Estimates for ideal, clean interfaces

{"compound": "Pt2B(10-10) (P6_3/mmc)/Bi2O3(010) (P2_1/c) interface", "method": "surrogate r2SCAN+rVV10", "remark": "this method failed a lab check: work of separation", "interface separation energy [J/m²]": 0.99}
{"compound": "Pm-3m HfRu(111) on P-3m1 NiTe2(0001)", "method": "surrogate r2SCAN+rVV10", "interface separation energy [J/m²]": 2.62}
{"compound": "ZrO2(110) (Pca2_1)/Lu2O3(110) (Ia-3) interface", "method": "surrogate r2SCAN+rVV10", "interface separation energy [J/m²]": 3.13}
{"compound": "Ag2F(01-11) (P-3m1)/Ti5Al2C3(0001) (R-3m) interface", "method": "surrogate r2SCAN+rVV10", "interface separation energy [J/m²]": 4.08}
{"compound": "Pnma Fe3C(010) on Pm-3m FeCo(110)", "method": "surrogate r2SCAN+rVV10", "interface separation energy [J/m²]": 4.73}
{"compound": "Sc5Si3(10-10) (P6_3/mcm)/LaCu2(10-11) (P6/mmm) interface", "method": "surrogate r2SCAN+rVV10", "interface separation energy [J/m²]": 2.36}
{"compound": "TaNi2(110) (I4/mmm)/TiC(100) (Fm-3m) interface", "method": "surrogate r2SCAN+rVV10", "interface separation energy [J/m²]": 3.31}
{"compound": "BaSb2O6(11-20) (P-31m)/BaSiO3(001) (P2_12_12_1) interface", "method": "surrogate r2SCAN+rVV10", "interface separation energy [J/m²]": 0.78}
{"compound": "TiRe(111) (Pm-3m)/LaGa2(0001) (P6/mmm) interface", "method": "surrogate r2SCAN+rVV10", "interface separation energy [J/m²]": 4.77}
{"compound": "Ti2InN(0001) (P6_3/mmc)/Sr2NI(0001) (R-3m) interface", "method": "surrogate r2SCAN+rVV10", "remark": "this method failed a lab check: work of separation", "interface separation energy [J/m²]": 0.73}
{"compound": "Pm-3m FeNi3(100) on P3121 GeO2(10-11)", "method": "surrogate r2SCAN+rVV10", "remark": "this method failed a lab check: work of separation", "interface separation energy [J/m²]": 2.22}
{"compound": "ZrRh3(110) (Pm-3m)/NaYS2(10-14) (R-3m) interface", "method": "surrogate r2SCAN+rVV10", "remark": "this method failed a lab check: work of separation", "interface separation energy [J/m²]": 2.03}
{"compound": "Pm-3m FeRh(110) on Fm-3m PtSn2(110)", "method": "surrogate r2SCAN+rVV10", "interface separation energy [J/m²]": 2.6}
{"compound": "Ge2As2Te5(0001) (P-3m1)/BaSe3(100) (P-42_1m) interface", "method": "surrogate r2SCAN+rVV10", "interface separation energy [J/m²]": 0.37}
{"compound": "NbGa3(001) (I4/mmm)/HfIr3(100) (Pm-3m) interface", "method": "surrogate r2SCAN+rVV10", "interface separation energy [J/m²]": 6.07}
{"compound": "Ce(111) deposited on YAlO3(100) (orthorhombic perovskite type)", "method": "surrogate r2SCAN+rVV10", "remark": "this method failed a lab check: a work of adhesion's change between two substrates", "work of interfacial separation per unit area [J/m²]": 1.87}
{"compound": "I4/mmm In(110) on Pm-3m HoRh(110)", "method": "surrogate r2SCAN+rVV10", "interface separation energy [J/m²]": 2.08}
{"compound": "Rb2SnCl6(111) (Fm-3m)/CdBr2(0001) (P6_3mc) interface", "method": "surrogate r2SCAN+rVV10", "interface separation energy [J/m²]": 0.23}
{"compound": "I41/amd ScVO4(100) on P-3m1 Nd2O2S(0001)", "method": "surrogate r2SCAN+rVV10", "interface separation energy [J/m²]": 1.04}
{"compound": "MgCO3(10-14) (R-3c)/Ca4Bi2O(001) (I4/mmm) interface", "method": "surrogate r2SCAN+rVV10", "interface separation energy [J/m²]": 0.63}
{"compound": "P63/mmc PtSb(10-10) on Cmce CoGe2(110)", "method": "surrogate r2SCAN+rVV10", "interface separation energy [J/m²]": 1.64}
{"compound": "Bi2Al4O9(010) (Pbam)/SrN2O6(110) (Pa-3) interface", "method": "surrogate r2SCAN+rVV10", "interface separation energy [J/m²]": 0.3}
{"compound": "In(101) (I4/mmm)/NaErS2(10-14) (R-3m) interface", "method": "surrogate r2SCAN+rVV10", "remark": "this method failed a lab check: work of separation", "interface separation energy [J/m²]": 0.58}
{"compound": "NiTe2(0001) (P-3m1)/ScNi2(100) (Fd-3m) interface", "method": "surrogate r2SCAN+rVV10", "interface separation energy [J/m²]": 2.64}